Predictions of a model fitted to DFT for materials that may not exist (not first-principles results):

Compound, Symmetry, Method, Bulk modulus [GPa]
SrAcBiTiO6, C2/m, ML-DFT-LDA, 150
Co3La4O9, "Pnma, No. 62", ML-r2SCAN+U, 127